Machine-learning estimates, not calculations

According to surrogate r2SCAN+rVV10, a film of fcc Ag(110) on delafossite PtCoO2(0001) has a work of separation W_sep of 3.4 J/m^2.